# Approximate values from a learned model for materials that may not exist

With ML-DFT (r2SCAN), we obtain for orthorhombic BaAg2In5 in Immm an estimated band gap of 0.00 eV.
With ML-DFT (r2SCAN), we obtain for orthorhombic Cd6Zn(SH)S6Br in Pmn2_1 an estimated band gap of 1.78 eV.
With ML-r2SCANh, we obtain for tetragonal TlAuHfO5 in P42_12 an estimated band gap of 2.22 eV.
With ML-r2SCAN+U, we obtain for tetragonal MgMn4TeO9 in P4_3 an estimated band gap of 1.55 eV.
With ML-DFT (r2SCAN), we obtain for Li4SrMg2Si2N6 in P-1 an estimated band gap of 3.43 eV.
Calculations on Ca3Yb3In2Sn2N2 in C2/c with ML-DFT (r2SCAN) yield an estimated band gap of 0.00 eV.
Calculations on trigonal Ba4Mg7AlIr2Rh6 in P-3m1 with ML-DFT (r2SCAN) yield an estimated band gap of 0.00 eV.
Calculations on orthorhombic LiMn2Fe3H6 in Pmm2 with ML-DFT (r2SCAN) yield an estimated band gap of 0.00 eV.
Calculations on hexagonal CrRu in P6_3/mmc with ML-optB86b-vdW yield an estimated band gap of 0.00 eV.
With ML-DFT (r2SCAN), we obtain for monoclinic Na3Sb3O6(PO4)2 in P2_1/c an estimated band gap of 3.12 eV.
Calculations on Lu2In3P5 in R-3m with ML-DFT-PBEsol yield an estimated band gap of 0.00 eV.
With ML-DFT (r2SCAN), we obtain for Al4Ge3 in P6/mmm an estimated band gap of 0.00 eV.